## Na5Gd3O12 (space group No. 230)
ML-r2SCAN results
direction-averaged coefficient of linear thermal expansion (CLTE) at room temperature: 17.0 10⁻⁶/K

## Cu4OsSc3 (space group No. 47)
ML-r2SCAN, quasi-harmonic to first order results
αV/3 at room temperature (r2SCAN): 11.6 10⁻⁶/K

## CuYCaTe3 (space group No. 63)
ML-r2SCAN+rVV10, quasi-harmonic to first order results
αV/3 at room temperature (r2SCAN): 16.0 10⁻⁶/K

## La2Ga2Ge3 (space group C2/m)
ML-r2SCAN, quasi-harmonic to first order results
αV/3 at room temperature (r2SCAN): 13.0 10⁻⁶/K

## Zr2LuN3 (space group No. 12)
ML-r2SCAN, quasi-harmonic to first order results
αV/3 at room temperature (r2SCAN): 6.7 10⁻⁶/K

## ordered Mg0.2Zn0.8Te (space group No. 129)
ML-r2SCAN results
direction-averaged coefficient of linear thermal expansion (CLTE) at room temperature: 8.1 10⁻⁶/K

## IrY5Ge2 (space group No. 62)
ML-r2SCAN, quasi-harmonic to first order results
αV/3 at room temperature (r2SCAN): 10.6 10⁻⁶/K

## GeTe2As2Se6 (space group No. 61)
ML-r2SCAN+rVV10 results
direction-averaged coefficient of linear thermal expansion (CLTE) at room temperature: 16.3 10⁻⁶/K

## Ru5In6CdHf4Tm2 (space group No. 123)
ML-r2SCAN results
direction-averaged coefficient of linear thermal expansion (CLTE) at room temperature: 9.8 10⁻⁶/K

## GdVO4 (space group I41/a)
ML-r2SCAN results
direction-averaged coefficient of linear thermal expansion (CLTE) at room temperature: 7.0 10⁻⁶/K

## AlLiSiGe2B5 (space group No. 3)
ML-r2SCAN, quasi-harmonic to first order results
αV/3 at room temperature (r2SCAN): 7.4 10⁻⁶/K

## CuZr2 (space group No. 139)
ML-r2SCAN results
direction-averaged coefficient of linear thermal expansion (CLTE) at room temperature: 8.8 10⁻⁶/K

## KCuS2 (space group C2/c)
ML-r2SCAN, quasi-harmonic to first order results
αV/3 at room temperature (r2SCAN): 27.2 10⁻⁶/K

## ZrMg2O4 (space group No. 12)
ML-r2SCAN, quasi-harmonic to first order results
αV/3 at room temperature (r2SCAN): 7.4 10⁻⁶/K

## Si4Sn8Pd3Pt9 (space group No. 11)
ML-r2SCAN results
direction-averaged coefficient of linear thermal expansion (CLTE) at room temperature: 10.9 10⁻⁶/K

## YO6 (space group No. 15)
ML-r2SCAN results
direction-averaged coefficient of linear thermal expansion (CLTE) at room temperature: 30.7 10⁻⁶/K

## half-Heusler SnCuMg
ML-r2SCAN results
direction-averaged coefficient of linear thermal expansion (CLTE) at room temperature: 15.6 10⁻⁶/K

## Sr3UCu2Sn2PtO13 (space group Cm)
ML-r2SCAN results
direction-averaged coefficient of linear thermal expansion (CLTE) at room temperature: 7.8 10⁻⁶/K

## Ga4Al6Ti10O35 (space group No. 2)
ML-r2SCAN, quasi-harmonic to first order results
αV/3 at room temperature (r2SCAN): 6.4 10⁻⁶/K

## AgTe2 (space group No. 164)
ML-r2SCAN+rVV10 results
direction-averaged coefficient of linear thermal expansion (CLTE) at room temperature: 17.9 10⁻⁶/K

## ZrInNi8Sb2 (space group Amm2)
ML-r2SCAN+rVV10 results
direction-averaged coefficient of linear thermal expansion (CLTE) at room temperature: 12.2 10⁻⁶/K

## BiNi2Te (space group No. 187)
ML-r2SCAN, quasi-harmonic to first order results
αV/3 at room temperature (r2SCAN): 15.0 10⁻⁶/K

## BeLiN (space group No. 114)
ML-r2SCAN results
direction-averaged coefficient of linear thermal expansion (CLTE) at room temperature: 12.1 10⁻⁶/K

## ZnCu (space group No. 194)
ML-r2SCAN, quasi-harmonic to first order results
αV/3 at room temperature (r2SCAN): 18.9 10⁻⁶/K